A fitted model's guesses for known or invented materials

ML-PBEsol + SOC run on RhB (rhodium monoboride) in Cmcm, orthorhombic finished: resistivity ρ at 300 K = 11 μΩ cm
an ML model of the study of a defect (r2SCAN, against HSE06's band edges, with one trapped carrier's self-interaction removed) run on YBiAl2O6 in Pmn21, orthorhombic, Ru at an interstitial site (Ru_i) (remark: further charges may be stable) finished: E_f(defect) at E_F = (E_V + E_C)/2 for the most favorable chemical potentials = 6.9 eV
ML-hybrid DFT (HSE06) run on Sr3Sb4 in Fdd2, (132) surface, from the bulk band edges finished: IP = 4.1 eV
an ML model of the study of a defect (r2SCAN+rVV10, against HSE06's band edges) run on ordered Hg0.75Cd0.25Te in P-43m, cubic, Cl at an interstitial site (Cl_i) (remark: further charges may be stable) finished: E_f(defect) at E_F = (E_V + E_C)/2 for the most favorable chemical potentials = 1.3 eV
ML-hybrid DFT (HSE06) run on ordered GaSb0.5P0.5 in P-4m2, tetragonal finished: high-frequency dielectric constant = 12
ML-HSE06 + SOC run on In0.1875Al0.125Ga0.6875As0.5P0.5/Zn0.3125Cd0.5625Mg0.125S on GaAs(001) (remark: this method failed a lab check) finished: band offset VBM(In0.1875Al0.125Ga0.6875As0.5P0.5) − VBM(Zn0.3125Cd0.5625Mg0.125S) = 1.3 eV
ML-hybrid DFT (HSE06) run on Ti9GeS16 in P-3m1, trigonal finished: predicted E_gap = 0.0 eV
ML-DFT (r2SCAN) run on LiMg6Cu3As6O24 in P21/c finished: effective mass of a hole (m*_h) = 19 m₀
ML-r2SCAN+U run on MnSnVO6 in P21/c finished: electron effective mass = 2.7 m₀
ML-DFT (r2SCAN) run on amorphous Si80Ru20 oxynitride with 10% N (remark: a learned potential made the glass) finished: formation energy = -2.5 eV atom⁻¹
ML-hybrid DFT (HSE06) run on Ba2SrGd4O9 in R3, rhombohedral finished: total (electronic + ionic) dielectric constant = 25
ML-r2SCAN with HSE06's shift run on a-Ge23Sb53Te24 (at.%) (remark: a learned potential made the glass; this method failed a lab check) finished: predicted E_g (Tauc) = 0.3 eV
ML-DFT (r2SCAN) run on VNiSb in P4/nmm, tetragonal finished: shear modulus G = 47 GPa
ML-DFT (r2SCAN) run on OsZn8Ge7As12S4 in P1, triclinic finished: predicted E_gap = 0.3 eV
ML-r2SCAN+rVV10 run on Hg14H11N2O11Tb in P-1, triclinic finished: electron effective mass = 0.6 m₀
ML-r2SCAN+rVV10 with HSE06 band edges run on Pb(111)/MgGa2O4(001) (spinel structure) interface finished: Φ_Bn = 1.3 eV
ML-r2SCAN+rVV10 run on a-Ge50Sb9Te41 (at.%) (remark: a learned potential made the glass) finished: elastic modulus (E) = 34 GPa
ML-DFT (r2SCAN) run on Bi5CuS8 in C2 (remark: without LO-TO splitting) finished: highest Γ-point phonon frequency = 298 cm⁻¹
ML-r2SCAN+rVV10 run on a-BaO–Nb2O5–SrO (77.7 mol% BaO, 14.3 mol% Nb2O5, 8 mol% SrO) (remark: a learned potential made the glass) finished: formation energy = -3.1 eV atom⁻¹
ML-r2SCANh run on Sr2BiNbO6 in P-4 (remark: without LO-TO splitting) finished: highest Γ-point phonon frequency = 777 cm⁻¹
ML-hybrid DFT (HSE06) run on Ho2MgZrS6 in P21/c, monoclinic finished: formation energy from the elements = -2.0 eV atom⁻¹
ML-hybrid DFT (HSE06) run on BaSiO3 (barium metasilicate) in Pnma, orthorhombic, Na at the Ba position (Na_Ba) (remark: further charges may be stable) finished: charge-state transition level (-/0) referenced to the VBM = 0.7 eV
ML-DFT (r2SCAN) run on a-HfSiO4 covered by Fe3Os (remark: a learned potential made the glass) finished: unrelaxed work of adhesion = 1.4 J m-2
ML-DFT (r2SCAN) run on TbNiGe2(011) surface in Immm, orthorhombic finished: work function = 3.4 eV